Surrogate-model predictions

At the ML-HSE06 level, Be at a Hf site next to a Li atom at an interstitial site in baddeleyite-type HfO2 shows a complex binding energy for total charge -1 of 1.81 eV.